Surrogate-model predictions

At the ML-r2SCAN+U and HSE06 level, BiMnSrO5 (P-1) shows a reflectance below the gap of 0.12. According to ML-HSE06 hybrid DFT, PO2 (Pnma) has a reflectance below the gap of 0.062. According to ML-HSE06 hybrid DFT, monoclinic LiCe$_2$ZnCuO$_8$ (P2$_1$, no. 4) has a reflectance below the gap of 0.17. According to ML-HSE06 hybrid DFT, Mg9Cd3Se10S2 (Cmcm) has a reflectance below the gap of 0.14. According to ML-r2SCAN and r2SCAN+rVV10, HfO3 (Cmcm) has a reflectance below the gap of 0.12. According to ML-HSE06 hybrid DFT, orthorhombic tin(II) chloride (Pnma, no. 62) has a reflectance below the gap of 0.13. According to ML-HSE06 hybrid DFT, triclinic Sc$_2$In$_4$Te$_3$O$_{18}$ (P1, no. 1) has a reflectance below the gap of 0.11. According to ML-HSE06 hybrid DFT, tetragonal manganese mercury tin phosphide MnHgSn$_2$P$_4$ (I$\bar{4}$, no. 82) has a reflectance below the gap of 0.30.